Task: estimate the ML-r²SCAN+rVV10 result for SnGe2S3 (space group #31) (at 300 K).
Answer: phonon thermal conductivity of the isotopically pure crystal 2.80 W/(m·K)

Task: estimate the ML-r²SCAN result for TlBiO3 (space group R3c) (temperature: 300).
Answer: Tr(κ_L)/3 of the isotopically pure material at room temperature (BTE, r2SCAN functional) 2.55 W/(m·K)

Task: estimate the ML-r²SCAN result for Ti7Fe8PbSe3O21 (space group #1) (at 300 K).
Answer: phonon thermal conductivity of the isotopically pure crystal 3.02 W/(m·K)

Task: estimate the ML-r²SCAN+rVV10 result for K3Ba2SnBi3 (space group #2) (at 300 K).
Answer: phonon thermal conductivity of the isotopically pure crystal 0.51 W/(m·K)

Task: estimate the ML-r²SCAN result for Sr3Ga2O6 (space group #139) (at 300 K).
Answer: phonon thermal conductivity of the isotopically pure crystal 5.5 W/(m·K)

Q: What does ML-r²SCAN give for Hf3CuSiO9 (space group P21) (temperature: 300)?
A: The Tr(κ_L)/3 of the isotopically pure material at room temperature (BTE, r2SCAN functional) is 3.3 W/(m·K).

Task: estimate the ML-r²SCAN+rVV10 result for ZnNi4Pd3I16 (space group P2/m) (at 300 K).
Answer: phonon thermal conductivity of the isotopically pure crystal 0.82 W/(m·K)

Q: What does ML-r²SCAN give for Cs6O(SO4)2 (space group #225) (at 300 K)?
A: The phonon thermal conductivity of the isotopically pure crystal is 0.56 W/(m·K).

Q: What does ML-r²SCAN give for aluminium oxyhydroxide (space group #87) (at 300 K)?
A: The phonon thermal conductivity of the isotopically pure crystal is 23.2 W/(m·K).

Q: What does ML-r²SCAN+rVV10 give for SrY2S4 (space group #12) (temperature: 300)?
A: The Tr(κ_L)/3 of the isotopically pure material at room temperature (BTE, r2SCAN functional) is 4.3 W/(m·K).

Q: What does ML-r²SCAN+U give for Ni3La7O13F (space group #161) (at 300 K)?
A: The phonon thermal conductivity of the isotopically pure crystal is 1.83 W/(m·K).

Task: estimate the ML-r²SCAN+U result for CsMnPO3F3 (space group C2221) (at 300 K).
Answer: phonon thermal conductivity of the isotopically pure crystal 0.83 W/(m·K)

Task: estimate the ML-r²SCAN+U result for K3CoO3 (space group #143) (at 300 K).
Answer: phonon thermal conductivity of the isotopically pure crystal 1.37 W/(m·K)

Q: What does ML-r²SCAN+rVV10 give for BiScSe3 (space group P21/m)?
A: The Tr(κ_L)/3 of the isotopically pure material at room temperature (BTE, r2SCAN functional) is 2.03 W/(m·K).

Task: estimate the ML-r²SCAN result for Sr2Ti3O8 (space group P63mc) (at 300 K).
Answer: phonon thermal conductivity of the isotopically pure crystal 2.02 W/(m·K)

Task: estimate the ML-r²SCAN result for Ge4Mo6Ru3Se22 (space group P1) (temperature: 300).
Answer: Tr(κ_L)/3 of the isotopically pure material at room temperature (BTE, r2SCAN functional) 11.4 W/(m·K)

Q: What does ML-r²SCAN give for Ga2MoO6 (space group #136) (at 300 K)?
A: The phonon thermal conductivity of the isotopically pure crystal is 5.1 W/(m·K).

Task: estimate the ML-r²SCAN result for Na3BiMg2O6 (space group #2) (at 300 K).
Answer: phonon thermal conductivity of the isotopically pure crystal 5.0 W/(m·K)

Q: What does ML-r²SCAN+U give for MgMnTeO6 (space group #15) (at 300 K)?
A: The phonon thermal conductivity of the isotopically pure crystal is 11.7 W/(m·K).

Q: What does ML-r²SCAN give for scheelite-type NaNdMo2O8 (temperature: 300)?
A: The Tr(κ_L)/3 of the isotopically pure material at room temperature (BTE, r2SCAN functional) is 2.42 W/(m·K).

Q: What does ML-r²SCAN+rVV10 give for ScIn2Cl3O3 (space group #59) (at 300 K)?
A: The phonon thermal conductivity of the isotopically pure crystal is 5.0 W/(m·K).

Task: estimate the ML-r²SCAN+rVV10 result for K2RbGaAs2 (space group #72).
Answer: Tr(κ_L)/3 of the isotopically pure material at room temperature (BTE, r2SCAN functional) 1.05 W/(m·K)

Task: estimate the ML-r²SCAN result for BaLaAgS3 (space group #62).
Answer: Tr(κ_L)/3 of the isotopically pure material at room temperature (BTE, r2SCAN functional) 1.51 W/(m·K)

Task: estimate the ML-r²SCAN+rVV10 result for CaMg2Sb2 (space group #164) (at 300 K).
Answer: phonon thermal conductivity of the isotopically pure crystal 6.1 W/(m·K)

Q: What does ML-r²SCAN+rVV10 give for ordered Mg0.5Zn0.5S (space group #122) (at 300 K)?
A: The phonon thermal conductivity of the isotopically pure crystal is 15.6 W/(m·K).

Task: estimate the ML-r²SCAN+rVV10 result for Bi2Se2O (space group R-3m) (at 300 K).
Answer: phonon thermal conductivity of the isotopically pure crystal 2.34 W/(m·K)

Q: What does ML-r²SCAN give for VSi6C6HS2 (space group #156) (at 300 K)?
A: The phonon thermal conductivity of the isotopically pure crystal is 125 W/(m·K).

Q: What does ML-r²SCAN give for C6H13N3O9S2 (space group P-1)?
A: The Tr(κ_L)/3 of the isotopically pure material at room temperature (BTE, r2SCAN functional) is 1.30 W/(m·K).

Task: estimate the ML-r²SCAN result for Ca3Al2(SeO3)6 (space group #167) (at 300 K).
Answer: phonon thermal conductivity of the isotopically pure crystal 3.3 W/(m·K)

Q: What does ML-r²SCAN give for ordered Zn0.5Hg0.5Se (space group #115)?
A: The Tr(κ_L)/3 of the isotopically pure material at room temperature (BTE, r2SCAN functional) is 1.38 W/(m·K).

Task: estimate the ML-r²SCAN+rVV10 result for MgAl2GeP4 (space group #82).
Answer: Tr(κ_L)/3 of the isotopically pure material at room temperature (BTE, r2SCAN functional) 33 W/(m·K)

Q: What does ML-r²SCAN give for La14MgTl2S2O21 (space group C2)?
A: The Tr(κ_L)/3 of the isotopically pure material at room temperature (BTE, r2SCAN functional) is 1.40 W/(m·K).